# Estimates from a network trained on simulations for materials that may not exist

La<sub>2</sub>Cu<sub>3</sub>ZnAs<sub>4</sub> (P-4m2, #115) was studied in ML-DFT-r2SCAN, where its interband ε2 (0.5 eV) equals 24.7.